Properties predicted by machine learning for possibly hypothetical materials (not first-principles results):

At the ML-r2SCAN+rVV10 level, monoclinic Sb₂TeSe₂ (P2₁/c) shows an atomic volume of 31.1 A^3/atom.

According to ML-DFT-r2SCAN, K3Ti7Zr3S15 (Cm) has an atomic volume of 20.0 A^3/atom.

According to ML-DFT-PBEsol, cubic ZnRe (Fd3̄m) has an atomic volume of 14.0 A^3/atom.

According to ML-DFT-r2SCAN, BaTiS3 (Cmc21) has an atomic volume of 23.4 A^3/atom.

At the ML-DFT-r2SCAN level, cubic FeCo₃SiNi₃ (Fm3̄m) shows an atomic volume of 10.8 A^3/atom.

According to ML-DFT-r2SCAN, trigonal Li₃SiAl₂TiO₇ (P3̄1c) has an atomic volume of 9.38 A^3/atom.

According to ML-DFT-r2SCAN, rhombohedral Na₂La₂Hg₄As₂Se₃S₂ (R3m) has an atomic volume of 27.6 A^3/atom.

At the ML-DFT-r2SCAN level, tetragonal YBi(PO₄)₂ (I4̄m2) shows an atomic volume of 12.5 A^3/atom.